| formula | theory | Wad (unrelaxed) [J/m^2] |
|---|---|---|
| In(101)/1L WSSe (Se side down) contact | ML-r2SCAN+rVV10 | 0.4 |
| monolayer SnS2 on NbSe2 | ML-r2SCAN+rVV10 | 0.2 |
| monolayer BiOBr on Hf(0001) | ML-r2SCAN+rVV10 | 1.0 |
| VTe₂/1L antimonene contact | ML-r2SCAN+rVV10 | 0.2 |
| monolayer PdS2 on Ir(111) | ML-r2SCAN+rVV10 | 1.9 |
| IrTe₂/1L Sb₂Te₃ contact | ML-r2SCAN+rVV10 | 0.3 |
| monolayer SnSe on Cu(110) | ML-r2SCAN+rVV10 | 1.6 |
| monolayer MoS2 on NbS2 | ML-r2SCAN+rVV10 | 0.3 |
| MoSi₂(110)/1L Bi₂Te₃ contact | ML-r2SCAN+rVV10 | 1.1 |
| monolayer Bi2Te3 on NiAl(110) | ML-r2SCAN+rVV10 | 1.0 |
| monolayer HfSe2 on ZrTe2 | ML-r2SCAN+rVV10 | 0.2 |
| Cu(110)/1L MoSe₂ contact | ML-r2SCAN+rVV10 | 1.0 |
| monolayer PbI2 on Pd(100) | ML-r2SCAN+rVV10 | 1.6 |
| monolayer GeS on PtTe | ML-r2SCAN+rVV10 | 0.3 |
| Au(110)/1L WSi₂N₄ contact | ML-r2SCAN+rVV10 | 0.5 |
| monolayer SnSe2 on Au(110) | ML-r2SCAN+rVV10 | 1.0 |